Estimates for ideal, clean interfaces

Compound & Method & Work of separation [J/m2] \\
\hline
hexagonal MoTe$_{2}$(0001) on top of CsH(100) & surrogate r2SCAN+rVV10 & 0.3 \\